{"formula": "In0.375Ga0.625As/InAs0.0625P0.9375 on InP(110)", "xc": "ML-HSE06 + SOC", "remark": "this method failed a lab check", "electron barrier from the first layer into the second [eV]": 0.3}
{"formula": "CaSn3Cl8", "sg": "R-3m, no. 166", "xc": "ML-HSE", "predicted band gap [eV]": 3.5}